C4H16Br2NiN4O8 [P-1] / ML-r2SCAN+rVV10 / electron band mass: 20 m_0
SnMgRb2Te4(100) surface [C2/c, #15] / ML-r2SCAN+rVV10 / surface formation energy: 0.3 J/m²